Estimates from a network trained on simulations (not calculations):

Task: estimate the ML-r2SCAN+rVV10 result for boron oxide (01−11) (trigonal boria structure) covered by AgMg(110) (remark: this method failed a lab check).
Answer: work of separation 0.34 J/m²

Task: estimate the ML-r2SCAN+rVV10 result for Ba(110) on Pd2Si(10−11) (Fe2P structure) (remark: this method failed a lab check).
Answer: work of separation 2.06 J/m²

Q: What does ML-r2SCAN+rVV10 give for tungsten trioxide (−101) (monoclinic tungsten trioxide structure) covered by titanium nitride (001) (remark: this method failed a lab check)?
A: The work of separation is 1.20 J/m².

Q: What does ML-r2SCAN+rVV10 give for Tl(0001) on B-ended MoB2(0001) (rhombohedral MoB2 structure) (remark: this method failed a lab check)?
A: The work of separation is 1.52 J/m².

Q: What does ML-r2SCAN+rVV10 give for TiAl(101) on LaPO4(001) (monazite structure) (remark: this method failed a lab check)?
A: The work of separation is 1.03 J/m².

Q: What does ML-r2SCAN+rVV10 give for Pt3Sn(111) on Ti-ended Ti2GaC(0001) (211 MAX structure) (remark: this method failed a lab check)?
A: The work of separation is 5.03 J/m².

Q: What does ML-r2SCAN+rVV10 give for titanium disilicide (001) (C54 structure) covered by thallium(0001) (remark: this method failed a lab check)?
A: The work of separation is 1.23 J/m².

Task: estimate the ML-r2SCAN+rVV10 result for titanium disilicide (001) (C49 structure) covered by niobium(110) (remark: this method failed a lab check).
Answer: work of separation 4.19 J/m²

Q: What does ML-r2SCAN+rVV10 give for B-terminated niobium diboride (0001) (aluminium diboride structure) covered by silver(111) (remark: this method failed a lab check)?
A: The work of separation is 2.39 J/m².

Task: estimate the ML-r2SCAN+rVV10 result for magnesium fluoride (101) (rutile structure) covered by aluminum(111) (remark: this method failed a lab check).
Answer: work of separation 0.38 J/m²

Task: estimate the ML-r2SCAN+rVV10 result for tantalum pentoxide (110) (B-type pentoxide structure) covered by yttrium(0001) (remark: this method failed a lab check).
Answer: work of separation 2.73 J/m²

Q: What does ML-r2SCAN+rVV10 give for Nb-terminated niobium diboride (0001) (aluminium diboride structure) covered by palladium(111) (remark: this method failed a lab check)?
A: The work of separation is 5.49 J/m².

Task: estimate the ML-r2SCAN+rVV10 result for Si-terminated pentamolybdenum trisilicide (110) (W5Si3 structure) covered by tantalum(110) (remark: this method failed a lab check).
Answer: work of separation 4.44 J/m²

Q: What does ML-r2SCAN+rVV10 give for Na(110) on LiNbO3(11−20) (lithium niobate structure) (remark: this method failed a lab check)?
A: The work of separation is 0.82 J/m².

Q: What does ML-r2SCAN+rVV10 give for Au(111) on CaCO3(10−14) (calcite structure) (remark: this method failed a lab check)?
A: The work of separation is 0.53 J/m².

Task: estimate the ML-r2SCAN+rVV10 result for B-terminated ditantalum boride (001) (CuAl2 structure) covered by lead(111) (remark: this method failed a lab check).
Answer: work of separation 1.75 J/m²

Task: estimate the ML-r2SCAN+rVV10 result for TiAl(101) on NbSi2(0001) (C40 structure) (remark: this method failed a lab check).
Answer: work of separation 3.99 J/m²

Task: estimate the ML-r2SCAN+rVV10 result for Os(0001) on BaO-ended BaZrO3(001) (cubic perovskite structure) (remark: this method failed a lab check).
Answer: work of separation 0.77 J/m²

Task: estimate the ML-r2SCAN+rVV10 result for titanium carbide (001) (rock salt structure) covered by copper(001) (remark: this method failed a lab check).
Answer: work of separation 2.58 J/m²

Task: estimate the ML-r2SCAN+rVV10 result for Ti-terminated titanium diboride (0001) (aluminium diboride structure) covered by iridium(111) (remark: this method failed a lab check).
Answer: work of separation 6.51 J/m²

Task: estimate the ML-r2SCAN+rVV10 result for gallium oxide (010) (β-gallia structure) covered by chromium(110) (remark: this method failed a lab check).
Answer: work of separation 3.08 J/m²

Task: estimate the ML-r2SCAN+rVV10 result for molybdenum dioxide (100) (tugarinovite structure) covered by tungsten(110) (remark: this method failed a lab check).
Answer: work of separation 2.75 J/m²

Q: What does ML-r2SCAN+rVV10 give for Zr-terminated calcium zirconate (010) (orthorhombic perovskite structure) covered by nickel(111) (remark: this method failed a lab check)?
A: The work of separation is 1.64 J/m².

Task: estimate the ML-r2SCAN+rVV10 result for lithium metasilicate (100) (lithium metasilicate structure) covered by zirconium(0001) (remark: this method failed a lab check).
Answer: work of separation 0.97 J/m²

Task: estimate the ML-r2SCAN+rVV10 result for diplatinum silicide (112) (ThH2 structure) covered by nickel monoaluminide (110) (remark: this method failed a lab check).
Answer: work of separation 3.15 J/m²

Task: estimate the ML-r2SCAN+rVV10 result for Al-terminated aluminum diboride (0001) (aluminium diboride structure) covered by niobium(110) (remark: this method failed a lab check).
Answer: work of separation 4.40 J/m²

Task: estimate the ML-r2SCAN+rVV10 result for Pt-terminated PtCoO2(0001) (delafossite structure) covered by lead(001) (remark: this method failed a lab check).
Answer: work of separation 3.51 J/m²

Q: What does ML-r2SCAN+rVV10 give for Sr-terminated strontium zirconate (101) (orthorhombic perovskite structure) covered by iron(110) (remark: this method failed a lab check)?
A: The work of separation is 1.33 J/m².

Task: estimate the ML-r2SCAN+rVV10 result for Ti-terminated pentatitanium trisilicide (0001) (Mn5Si3 structure) covered by cobalt aluminide (110) (remark: this method failed a lab check).
Answer: work of separation 3.27 J/m²

Q: What does ML-r2SCAN+rVV10 give for aluminum nitride (11−20) (wurtzite structure) covered by osmium(0001) (remark: this method failed a lab check)?
A: The work of separation is 2.43 J/m².

Task: estimate the ML-r2SCAN+rVV10 result for tantalum monoboride (111) (CrB structure) covered by platinum(111) (remark: this method failed a lab check).
Answer: work of separation 5.00 J/m²

Q: What does ML-r2SCAN+rVV10 give for Sn(100) on N-ended Ta2N(11−21) (ε-Fe2N structure) (remark: this method failed a lab check)?
A: The work of separation is 1.21 J/m².